amorphous Al61Mg20Si19 oxide / ML-HSE (remark: a learned potential made the glass) / predicted band gap (tail states included) 5.19 eV
Ga₂₄Te₇₆ glass (at.%) / ML-HSE (remark: a learned potential made the glass) / predicted electronic band gap ignoring tail states 1.32 eV
amorphous La57Si34Sr9 oxide / ML-r²SCAN (remark: a learned potential made the glass) / predicted band gap (tail states included) 4.31 eV
amorphous Si32Sb48Te20 / ML-r²SCAN+D3 (remark: a learned potential made the glass) / predicted electronic band gap ignoring tail states 1.06 eV
(MgO)₀.₈₂(SiO₂)₀.₁₈ glass / ML-r²SCAN (remark: a learned potential made the glass) / predicted band gap (tail states included) 3.69 eV
Si₀.₉₃Al₀.₀₇O₁.₀₇N₀.₆ glass / ML-r²SCAN (remark: a learned potential made the glass) / predicted band gap (tail states included) 3.77 eV
(SiO₂)₀.₉₂₅(Y₂O₃)₀.₀₇₅ glass / ML-HSE (remark: a learned potential made the glass) / predicted band gap (tail states included) 6.06 eV
Si₀.₈₅Y₀.₁₅O₁.₆N₀.₂₂ glass / ML-HSE (remark: a learned potential made the glass) / predicted band gap (tail states included) 5.00 eV
Ge₁₉As₃₁Te₅₀ glass (at.%) / ML-HSE (remark: a learned potential made the glass) / predicted electronic band gap ignoring tail states 1.37 eV
Ga₉As₉Se₅₅S₂₇ glass (at.%) / ML-r²SCAN+D3 (remark: a learned potential made the glass) / predicted electronic band gap ignoring tail states 1.49 eV
amorphous La61Si31Ti8 oxide / ML-HSE (remark: a learned potential made the glass) / predicted band gap (tail states included) 5.13 eV
amorphous Al43Si31Sc26 oxynitride with 21% N / ML-r²SCAN (remark: a learned potential made the glass) / predicted band gap (tail states included) 3.31 eV
(SiO₂)₀.₈₈₉(Al₂O₃)₀.₀₆₁(Ta₂O₅)₀.₀₅ glass / ML-r²SCAN (remark: a learned potential made the glass) / predicted band gap (tail states included) 4.14 eV
amorphous Ge25S5Se47Te23 / ML-HSE (remark: a learned potential made the glass) / predicted electronic band gap ignoring tail states 1.94 eV
amorphous Ge16As19S60Se5 / ML-HSE (remark: a learned potential made the glass) / predicted electronic band gap ignoring tail states 2.92 eV
amorphous Si46Mg33Sc21 oxide / ML-r²SCAN (remark: a learned potential made the glass) / predicted band gap (tail states included) 4.32 eV
amorphous Sb16Ge6Se55As23 / ML-r²SCAN+D3 (remark: a learned potential made the glass) / predicted electronic band gap ignoring tail states 1.62 eV
Ga₂₅Ge₂₄Si₆Sb₄₅ glass (at.%) / ML-HSE (remark: a learned potential made the glass) / predicted electronic band gap ignoring tail states 1.49 eV
(SiO₂)₀.₆₃(Al₂O₃)₀.₂₉₅(Ta₂O₅)₀.₀₇₅ glass / ML-HSE (remark: a learned potential made the glass) / predicted band gap (tail states included) 5.23 eV
(Al₂O₃)₀.₄₂(La₂O₃)₀.₄₁(Ga₂O₃)₀.₁₇ glass / ML-HSE (remark: a learned potential made the glass) / predicted band gap (tail states included) 5.07 eV
Ga₁₂As₄₀S₄₈ glass (at.%) / ML-r²SCAN+D3 (remark: a learned potential made the glass) / predicted electronic band gap ignoring tail states 1.68 eV
amorphous As88Sr12 oxynitride with 15% N / ML-HSE (remark: a learned potential made the glass) / predicted band gap (tail states included) 3.62 eV
amorphous As21Mg10Se29Te40 / ML-r²SCAN+D3 (remark: a learned potential made the glass) / predicted electronic band gap ignoring tail states 1.25 eV
(Al₂O₃)₀.₄(La₂O₃)₀.₃₄(Ta₂O₅)₀.₂₆ glass / ML-r²SCAN (remark: a learned potential made the glass) / predicted band gap (tail states included) 4.15 eV
amorphous Si69Sc20La11 oxide / ML-r²SCAN (remark: a learned potential made the glass) / predicted band gap (tail states included) 4.40 eV
amorphous As30Te47Se23 / ML-r²SCAN+D3 (remark: a learned potential made the glass) / predicted electronic band gap ignoring tail states 1.12 eV
Ga₆Si₁₁Te₇₅S₈ glass (at.%) / ML-HSE (remark: a learned potential made the glass) / predicted electronic band gap ignoring tail states 1.39 eV
(Al₂O₃)₀.₃₇₉(SrO)₀.₄₉₇(SiO₂)₀.₁₂₄ glass / ML-HSE (remark: a learned potential made the glass) / predicted band gap (tail states included) 4.94 eV
Ge₃₅Sb₃Te₈Se₅₄ glass (at.%) / ML-HSE (remark: a learned potential made the glass) / predicted electronic band gap ignoring tail states 1.90 eV
(SiO₂)₀.₄₈₂(MgO)₀.₄₃₁(TiO₂)₀.₀₆₂(Al₂O₃)₀.₀₂₆ glass / ML-r²SCAN (remark: a learned potential made the glass) / predicted band gap (tail states included) 3.36 eV
Si₀.₅₃La₀.₂₇Y₀.₂O₁.₄₇N₀.₂ glass / ML-HSE (remark: a learned potential made the glass) / predicted band gap (tail states included) 4.85 eV
Ge₃₄Si₉Te₅₇ glass (at.%) / ML-r²SCAN+D3 (remark: a learned potential made the glass) / predicted electronic band gap ignoring tail states 1.01 eV